Wherever a method is named below, the value is a machine-learned estimate of what it would give, not a calculation or measurement. Some random noise has been added.

We consider the 1NN complex of a single S vacancy with Si occupying one Zn site in ZnS (F-43m), for which the ML-estimated HSE06 pairing energy (isolated neutral defects minus neutral pair, positive if bound) is about 1.8 eV.
For one F atom in an interstitial position as a nearest neighbour of Bi occupying one N site in cubic BN, the association energy (energy released on pairing, with all species neutral) at the ML-estimated HSE06 level of theory is about 1.52 eV.
With ML-estimated HSE06, the pairing energy (isolated neutral defects minus neutral pair, positive if bound) for the 1NN complex of Br at a site normally held by O with an interstitial Mn atom in quartz-type GeO2 is -0.3 eV.
The ML-estimated HSE06 number for the neutral-pair binding energy (positive when the pair is more stable than its separate neutral parts) of the nearest-neighbour configuration of one Ta atom in place of a host Zr atom and the Y_Zr substitutional defect in ZrO2 (P21/c) is about 4.23 eV.
Q: What is the ML-estimated HSE06 neutral binding energy (referenced to the two isolated neutral defects, positive if pairing is favoured) for a pair of adjacent defects in In2O3 (Ia-3) comprising a single H interstitial and a single Sb atom replacing O? A: 1.0 eV.
The predicted neutral-state binding energy for the 1NN complex of a single Sb atom replacing O with Bi on the O sublattice in β-Ga2O3, using ML-estimated HSE06, is -0.5 eV.
Our ML-estimated HSE06 estimate of the binding energy (cost of moving the two defects far apart, all species neutral) for WS2 (P63/mmc) with interstitial Ta sitting right next to Te occupying one S site is 0.1 eV.
With ML-estimated HSE06, the pair binding energy (energy of the isolated neutral defects minus that of the neutral pair) for the first-neighbour pair formed by an interstitial vanadium atom and substitutional Si on the Hf site in HfO2 (P21/c) is about 2.71 eV.
For a pair of adjacent defects in In2O3 comprising substitutional F on the O site and S at a site normally held by O, the ML-estimated HSE06 neutral-state binding energy is 0.2 eV.
Here the pair binding strength (energy by which the neutral pair lies below its separate neutral constituents) for ZnO containing a single Ru interstitial and an extra Na atom between lattice sites as nearest neighbours is given by ML-estimated HSE06 as 1.1 eV.
Within ML-estimated HSE06, the pair dissociation energy (energy needed to split the neutral pair into isolated neutral defects) for an extra Mn atom between lattice sites paired with substitutional P on the N site at nearest-neighbour distance in BN (P63/mmc) comes to 1.3 eV.
For the defect binding energy (pair and separate parts all uncharged, positive means bound) for the Ba-on-Te substitution adjacent to Sc substituting for Te in monolayer MoTe2, the ML-estimated HSE06 value is about 0.4 eV.
For reference, the ML-estimated HSE06 pair binding energy for interstitial Ti and Ag on the In sublattice in adjacent positions in the InGaAs2 lattice (remark: all defects neutral) is 1.9 eV.
For substitutional Co on the Mo site next to substitutional Sr on the Mo site in MoS2 (P63/mmc) (remark: all defects neutral), the binding energy expected from ML-estimated HSE06 is about 0.9 eV.
For the Sc interstitial immediately neighbouring the O monovacancy in SnO, the defect-pair binding energy (all species neutral, positive for attraction) expected from ML-estimated HSE06 is about 0.15 eV.
Method: ML-estimated HSE06; property: binding energy (drop in energy from two distant neutral defects to one neutral pair); structure: the 1NN complex of an extra S atom on the monolayer with a single Ni adatom in monolayer MoSe2; value: 1.9 eV.
If ML-estimated HSE06 is used for monolayer WSe2 containing Nb substituting for W and La at a site normally held by W as nearest neighbours, the resulting association energy (energy released on pairing, with all species neutral) is about 0.61 eV.
What does ML-estimated HSE06 give for the defect-pair binding energy (all species neutral, positive for attraction) of a vacancy left by a missing N atom and the Cd-on-N substitution side by side in Si2N2O? 2.2 eV.
